Machine-learning estimates, not calculations

At the estimated HSE06 level, the (Lu(Si)–Ag(Si)) defect complex in hafnium orthosilicate (space group I4_1/amd) (remark: shallow levels aren't counted) shows a (+2/+1) thermodynamic transition level below the conduction band edge of 6.87 eV.